ML estimates for known or invented materials

[ML-DFT-HSE06] samarium oxide fluoride [P4/nmm] (remark: 4f levels left out): estimated band gap = 6.49 eV
[ML-r2SCAN+rVV10 with HSE06 band edges] R-3 CaSnO3(10-14) on P63/mmc Na3As(0001): valence offset (film less substrate) = -3.50 eV